crystal	symmetry	case	functional	remark	result
HfSiS contact to 1L WSSe (Se side down)	-	-	ML-r2SCAN+rVV10 with HSE06 band edges	this method failed a lab check	barrier height ΦBn 1.48 eV
tin(100) contact to 1L WSSe (S side down)	-	-	ML-r2SCAN+rVV10 with HSE06 band edges	this method failed a lab check	barrier height ΦBn 0.49 eV
SrLaAuO3 (strontium lanthanum gold oxide)	Cmcm	-	ML-r2SCAN	-	effective hole mass 2.30 m_0
crystalline TaZrC2 electrode on amorphous zirconia, with 2 interfacial O atoms per nm²	-	-	ML-r2SCAN	a learned potential made the glass; this method failed a lab check	effective work function 4.66 eV
intermetallic Al3Ir8	C2/m	(112) surface plane	ML-r2SCAN+rVV10	-	workfunction 5.16 eV
amorphous Sb11Se74Te15	-	-	ML-r2SCAN	a learned potential made the glass	DC dielectric constant 17.6
4H-SiC(0001) with a Hf5Sn3 overlayer	-	-	ML-r2SCAN with HSE06 band edges	this method failed a lab check	barrier height ΦBn 0.97 eV
junction between InAlAs (In content 93.75%) and AlAsSb (Sb content 87.5%) grown on In0.875Al0.125As(001)	-	-	ML-HSE06 with spin–orbit coupling	this method failed a lab check	VBO (In0.9375Al0.0625As relative to AlAs0.125Sb0.875) -0.22 eV
intermetallic Rb2AgIn7	P-4m2	-	ML-r2SCAN	-	B0 32.4 GPa
YTaPt2Sn2	I-42d	-	ML-r2SCAN	-	static dielectric constant κ 22.0
amorphous Al0.46Si0.3Ti0.24O1.77	-	-	ML-r2SCAN	a learned potential made the glass	DC dielectric constant 8.8
amorphous Ta73Si21La6 oxide	-	-	ML-r2SCAN	a learned potential made the glass	DC dielectric constant 14.5
intermetallic In3Pt2Al4	P-3m1	-	ML-r2SCAN	-	estimated VBM–CBM gap 0.00 eV
Be9C3N2	I41/a	(001) surface plane	ML-r2SCAN+rVV10	-	surface energy per unit area 1.79 J m⁻²
amorphous B0.67Al0.33Ox	-	-	ML-r2SCAN+rVV10	a learned potential made the glass	density 2.21 g/cm^3
amorphous Al0.6Pr0.4O1.5 on monolayer WSe2	-	-	ML-r2SCAN with hybrid band edges	a learned potential made the glass; this method failed a lab check; 4f levels left out	CBO (Al0.6Pr0.4O1.5 relative to WSe2) 2.33 eV
TiMn2P2Rh2O3	Fmmm	-	ML-HSE06	-	estimated VBM–CBM gap 0.00 eV
monolayer SnS on Cu(100)	-	-	ML-r2SCAN+rVV10	-	unrelaxed work of separation W_sep 1.10 J m⁻²
zinc(0001) contact to 1L bismuth telluride	-	-	ML-r2SCAN+rVV10 with HSE06 band edges	this method failed a lab check	barrier height ΦBn -0.67 eV
ZnBeTe2 (zinc beryllium telluride)	I-42d	(102) surface plane, from the bulk band edges	ML-r2SCAN	-	IP 5.41 eV
CaTa2O6 (calcium tantalum oxide)	Pbcn	-	ML-HSE06	-	high-frequency dielectric constant ε∞ 3.85
CsGeBr3	Pnma	-	ML-r2SCAN+rVV10	-	me* 0.45 m_0
amorphous As23Se58Hf19	-	-	ML-r2SCAN	a learned potential made the glass	DC dielectric constant 14.5
Np(P2S6)2	I41/a	-	ML-r2SCAN	-	ion-clamped dielectric constant (r²SCAN) 5.09